Machine-learned estimates follow: all values approximate what the named method would give, and none is a calculation or measurement. Some random noise has been added.

The ML-predicted HSE prediction for the E_b (positive = bound) for neutral defects of a nearest-neighbor Sc_i–Se_Si pair in zinc-blende Si0.5Ge0.5 (ordered alloy phase) is 1.29 eV.
Note that the ML-predicted HSE total binding energy (neutral cluster relative to all its separate neutral parts, positive if bound) for the vacancy-centred SSn3V cluster in α-Ge is 3.56 eV.
For the interfacial segregation energy (energy at the preferred interface site, taking the semiconductor interior as zero) for the nickel interstitial at the HfIr3 (relaxed from COD 1522740)/Si(111) interface (remark: an idealized interface), the ML-predicted r²SCAN value is -1.73 eV.
Evaluating the work of separation (relaxed, with the impurity staying on whichever surface gives the lower energy) for Li3PO4(110) covered first with sulfur at 6.1 atoms per nm² and then with Sn(100) (remark: this method failed a lab check: a work of adhesion's change between two substrates) with ML-predicted r²SCAN+rVV10 gives 0.29 J/m2.
Within the ML-predicted r²SCAN approximation, the segregation energy for one scandium atom in an interstitial position sitting between the Ni film and the Si(100) surface (remark: an idealized interface) takes the value about -3.3 eV.
The ML-predicted HSE value of the E_bind (positive means attraction) for neutral defects for a Bi–Ni defect pair (Bi_Zn–Ni_Zn) in zinc-blende ZnS is 1.58 eV.
ML-predicted HSE complex binding energy for neutral defects (positive means attraction) for Ge on Hf's site next to interstitial Al in HfZrO4 (Pc, an ordered alloy): 2.4 eV.
According to ML-predicted HSE, the binding energy (positive if they attract) (between neutral defects) for a defect pair of a strontium atom occupying a silicon lattice site and a copper atom occupying a silicon lattice site in ZrSiO4 (I41/amd) equals 1.04 eV.
The table lists the ML-predicted r²SCAN+rVV10 relaxed work of separation (cost per unit area of detaching the film, with the impurity on the more favourable face) for Sb(0001) bonded to B-ended HfB2(0001) with 1.3e15 atoms/cm² of aluminum in between (remark: this method has passed no lab check, and failed one on pairs that react) as about 1.5 J/m2.
